ML-r2SCAN+rVV10 with HSE06 band edges predicts that a cubic potassium chloride (100)/orthorhombic Ba3GeO(010) junction has a valence offset (film less substrate) of -5.5 eV.
ML-r2SCAN+rVV10 with HSE06 band edges predicts that a cubic boron arsenide (111)B/orthorhombic zinc orthostannate (011) [spinel (111)] junction, fit 2 has a valence offset (film less substrate) of 2.9 eV.
ML-r2SCAN+rVV10 with HSE06 band edges predicts that a hexagonal yttrium fluorosulfide (10-10)/trigonal silicon nitride (10-10) junction has a valence offset (film less substrate) of -0.2 eV.
ML-r2SCAN+rVV10 with HSE06 band edges gives a cubic boron nitride (110)/cubic copper(I) bromide (110) junction, fit 2 a valence offset (film less substrate) of -2.3 eV.
ML-r2SCAN+rVV10 with HSE06 band edges gives a cubic sodium bromide (100)/hexagonal CaIn2P2(0001) junction a valence offset (film less substrate) of -3.7 eV.
ML-r2SCAN+rVV10 with HSE06 band edges predicts that F-43m ZnTe(110) on F-43m GaAs(110) has a valence offset (film less substrate) of -0.3 eV.
ML-r2SCAN+rVV10 with HSE06 band edges predicts that a monoclinic arsenic triselenide (010)/tetragonal hafnium oxide (001) junction has a valence offset (film less substrate) of 2.9 eV.
ML-r2SCAN+rVV10 with HSE06 band edges gives a trigonal CaMg2As2(0001)/cubic zirconium oxysulfide (100) junction a valence offset (film less substrate) of 1.8 eV.
ML-r2SCAN+rVV10 with HSE06 band edges gives P42/mbc PdSe(110) on I-42d AgAlSe2(101) a valence offset (film less substrate) of 0.1 eV.
ML-r2SCAN+rVV10 with HSE06 band edges gives a rhombohedral antimony telluride (0001)/cubic gallium arsenide (111)B junction a valence offset (film less substrate) of -0.5 eV.
ML-r2SCAN+rVV10 with HSE06 band edges gives a hexagonal CaIn2P2(0001)/orthorhombic Ca3GeO(110) junction a valence offset (film less substrate) of -0.3 eV.
ML-r2SCAN+rVV10 with HSE06 band edges predicts that I4/mmm Ba4Sb2O(001) on I-42d CuInS2(103) has a valence offset (film less substrate) of 0.7 eV.
ML-r2SCAN+rVV10 with HSE06 band edges gives a cubic cesium tellurium bromide (111)/cubic VFeSb(110) junction a valence offset (film less substrate) of -1.3 eV.
ML-r2SCAN+rVV10 with HSE06 band edges predicts that P21/c La2Si2O7(001) on P-3m1 MgAl2C2(0001) has a valence offset (film less substrate) of -3.9 eV.
ML-r2SCAN+rVV10 with HSE06 band edges predicts that a hexagonal lithium peroxide (11-20)/tetragonal zirconia(100) junction, fit 2 has a valence offset (film less substrate) of 0.3 eV.
ML-r2SCAN+rVV10 with HSE06 band edges predicts that a cubic sodium fluoride (100)/tetragonal Sm2O2Te(101) junction (remark: 4f levels left out) has a valence offset (film less substrate) of -5.7 eV.
ML-r2SCAN+rVV10 with HSE06 band edges predicts that a cubic magnesium aluminate (111)/cubic calcium fluoride (111) junction has a valence offset (film less substrate) of 3.3 eV.
ML-r2SCAN+rVV10 with HSE06 band edges gives a cubic sodium chloride (100)/hexagonal indium nitride (11-20) junction a valence offset (film less substrate) of -2.6 eV.
ML-r2SCAN+rVV10 with HSE06 band edges gives a cubic strontium fluoride (111)/cubic rubidium germanium iodide (110) junction a valence offset (film less substrate) of -4.7 eV.
ML-r2SCAN+rVV10 with HSE06 band edges gives a tetragonal Ca2ZnN2(110)/cubic barium stannate (100) junction a valence offset (film less substrate) of 2.1 eV.
ML-r2SCAN+rVV10 with HSE06 band edges gives P21 HfZrO4(10-2) [ferroelectric hafnia (210)] on Imma Zn2SnO4(101) [spinel (111)] a valence offset (film less substrate) of -0.8 eV.
ML-r2SCAN+rVV10 with HSE06 band edges predicts that a cubic yttrium oxide (110)/cubic aluminum antimonide (110) junction has a valence offset (film less substrate) of -3.1 eV.
ML-r2SCAN+rVV10 with HSE06 band edges predicts that a tetragonal barium peroxide (001)/cubic barium stannate (110) junction has a valence offset (film less substrate) of 1.5 eV.
ML-r2SCAN+rVV10 with HSE06 band edges predicts that a rhombohedral cadmium cyanamide (01-12)/orthorhombic tantalum(V) nitride (001) junction has a valence offset (film less substrate) of -0.5 eV.